Machine-learning estimates, not calculations

ML-predicted r²SCAN+rVV10 gives Al2O3(100) (C2/m) covered by CuS2(100) (Pa-3) (remark: this method failed a lab check: work of separation) a work of separation of 0.4 J m⁻².

ML-predicted r²SCAN+rVV10 predicts that NiGe(101) (Pnma) covered by Hf5Si3(0001) (P6_3/mcm) has a work of separation of 3.7 J m⁻².

ML-predicted r²SCAN+rVV10 gives Ti3AlC(110) (Pm-3m) covered by ScSi(010) (Cmcm) a work of separation of 3.4 J m⁻².

ML-predicted r²SCAN+rVV10 predicts that MoC(11-20) (P-6m2) covered by ScSe(100) (Fm-3m) has a work of separation of 2.2 J m⁻².